{"formula": "rhombohedral Bi4 Ca1 Cu1 Ir3 Rh4 Se8 Te3", "sg": "#146", "case": "temperature: 300", "xc": "ML-r2SCAN+rVV10", "mean lattice thermal conductivity with one isotope of each element at 300 K by the Boltzmann equation in r2SCAN [W/(m K)]": 1.6}
{"formula": "Ge2S", "sg": "C2", "xc": "ML-r2SCAN+rVV10", "mean lattice thermal conductivity with one isotope of each element at 300 K by the Boltzmann equation in r2SCAN [W/(m K)]": 7}
{"formula": "tetragonal ordered Ga0.5Al0.5Sb", "sg": "#115", "xc": "ML-r2SCAN+rVV10", "mean lattice thermal conductivity with one isotope of each element at 300 K by the Boltzmann equation in r2SCAN [W/(m K)]": 43}
{"formula": "tetragonal Be2 O1 Te1", "sg": "#115", "case": "temperature: 300", "xc": "ML-DFT-r2SCAN", "mean lattice thermal conductivity with one isotope of each element at 300 K by the Boltzmann equation in r2SCAN [W/(m K)]": 42}
{"formula": "Al2B4As2W", "sg": "Pnnm", "case": "at 300 K", "xc": "ML-DFT-r2SCAN", "isotopically pure lattice thermal conductivity [W/(m K)]": 26}
{"formula": "orthorhombic Fe3 Ge2 O8", "sg": "#51", "case": "300 K", "xc": "ML-r2SCAN+U", "isotopically pure lattice thermal conductivity [W/(m K)]": 8}
{"formula": "trigonal ordered Rb0.5Na2.5As", "sg": "#156", "xc": "ML-r2SCAN+rVV10", "mean lattice thermal conductivity with one isotope of each element at 300 K by the Boltzmann equation in r2SCAN [W/(m K)]": 0.8}
{"formula": "orthorhombic K1 O4 P1 Tl2", "sg": "#31", "xc": "ML-DFT-r2SCAN", "mean lattice thermal conductivity with one isotope of each element at 300 K by the Boltzmann equation in r2SCAN [W/(m K)]": 0.7}
{"formula": "monoclinic Ge7 O32 Si7 Sr4", "sg": "#15", "xc": "ML-DFT-r2SCAN", "mean lattice thermal conductivity with one isotope of each element at 300 K by the Boltzmann equation in r2SCAN [W/(m K)]": 2.7}
{"formula": "rhombohedral CsPaAs2 (cesium protactinium arsenide)", "sg": "#166", "xc": "ML-DFT-r2SCAN", "mean lattice thermal conductivity with one isotope of each element at 300 K by the Boltzmann equation in r2SCAN [W/(m K)]": 3.2}
{"formula": "monoclinic strontium pyrovanadate", "sg": "#12", "case": "300 K", "xc": "ML-DFT-r2SCAN", "isotopically pure lattice thermal conductivity [W/(m K)]": 2.3}
{"formula": "BeCdSi2As4", "sg": "I-4", "xc": "ML-DFT-r2SCAN", "mean lattice thermal conductivity with one isotope of each element at 300 K by the Boltzmann equation in r2SCAN [W/(m K)]": 17}